ML estimates for known or invented materials (not simulated directly)

At the ML-r²SCAN+rVV10 level, the Al (100)/1L-α-In₂Se₃ (octahedral In down) junction shows an unrelaxed separation energy per unit area of 4.0 J/m^2.